Machine-learning estimates, not calculations

Compound & Functional & Work of separation W$_{sep}$ [J/m^2] \\
\hline
I4/mmm SnF4(001) on P-3m1 SrZn2P2(10-11) & surrogate r2SCAN+rVV10 & 0.7 \\